These notes report only estimates from a machine-learned model of what the named methods would give, not calculations or measurements. Some random noise has been added.

The ML-estimated HSE06 value of the binding energy (positive if they attract) (between neutral defects) for a Nb_Ga-Au_i pair in zincblende GaP is 2.4 eV.
Within the ML-estimated HSE06 approximation, the defect binding energy (pair and separate parts all uncharged, positive means bound) for ML WS2 with vanadium substituting for W sitting right next to iron at a site normally held by W takes the value 1.0 eV.
In the case of a N–Mo defect pair (N_{P}–Moᵢ) in zinc-blende InP, the binding energy (positive if they attract) (between neutral defects) from ML-estimated HSE06 is 1.25 eV.
Applied to Rh(111) on ThO2(111) with carbon at a dose of 9.2e14 cm^-2 trapped beneath the film (remark: not checked against measurements), ML-estimated r2SCAN gives the impurity-modified work of separation as 1.39 J/m^2.
The interfacial dopant segregation energy for substitutional zinc at the CuSe2/Si(100) interface (remark: an idealized interface), according to ML-estimated r2SCAN, is -2.0 eV.
Based on ML-estimated HSE06, the binding energy (positive if they attract) (between neutral defects) for the B_Sr-P_Sr associate in antiferrodistortive O3SrTi is estimated at about 0.34 eV.
ML-estimated r2SCAN puts the relaxed separation energy per unit area for the Sb(0001)/Nb-terminated NbB2(0001) interface with nitrogen at 1.43 monolayer coverage (remark: not checked against measurements) at 0.4 J/m^2.
Applied to the Ni(001)/zinc blende-structured SiC(110) interface after the addition of a sheet density of 4.7e14 carbon atoms per cm² (remark: not checked against measurements), ML-estimated r2SCAN gives the interfacial work of separation as 2.7 J/m^2.
The ML-estimated HSE06 data give the binding energy Eb (neutral defects, positive = bound) for Si replacing O neighboring an interstitial Cu atom (Si_O–Cuᵢ) in wurtzite beryllium oxide as 4.9 eV.
The ML-estimated HSE06 data give the Eb (neutral pair from neutral constituents, energy cost of separating the pair) for a N(Si)-Cu(i) pair in zinc blende Si0.5Ge0.5 (F-43m, No. 216, modeled as an ordered alloy) as about 1.5 eV.
Applied to the Au_i defect at the NbGe2 (CrSi2 type)/Si(111) interface (remark: an idealized interface), ML-estimated r2SCAN gives the best-site segregation energy (interface minus semiconductor interior) as about -2.1 eV.
If ML-estimated r2SCAN is used for an interface holding 1.2e15 atoms/cm² of sulfur between Y(0001) and Mo-terminated Mo2B(001) (remark: not checked against measurements), the resulting relaxed interfacial work of separation is about 1.4 J/m^2.
The predicted sequential binding energy (energy with which the preformed neutral cluster holds one further neutral interstitial) for an extra sodium atom between lattice sites added to a vacancy decorated with four Se on adjacent substitutional sites in Si, using ML-estimated HSE06, is 1.9 eV.
